# Properties predicted by machine learning for materials that may not exist

WPdSr2O6 (P21/c), 300 K | ML-r²SCAN+U | lattice thermal conductivity in 100 nm grains 2.46 W/(m K)
C7H7NO6Zn (C2/c) | ML-r²SCAN + SOC | valence spin splitting coefficient α 0.0000 eV Å
ScY4Si3 (I4/mcm) | ML-DFT-r2SCAN | hydrostatic bulk modulus 75 GPa
Rh15Os3V12Mn7Ta6 (Cmmm) | ML-DFT-r2SCAN | estimated band gap with spin-orbit coupling 0.00 eV
SnWF6 (C2/m), 300 K | ML-r²SCAN+rVV10 | lattice thermal conductivity in 100 nm grains 1.08 W/(m K)
AlSc4C2S (C2/m) | ML-r²SCAN+rVV10 | reflectance (633 nm) 42.0 %
Cu3Sr7O8 (P-1) | ML-DFT-r2SCAN | distance to the next valence band 0.012 eV
Hf15Zn8Si5P3C9 (Cmm2) | ML-DFT-r2SCAN | elastic constant (C12) 82 GPa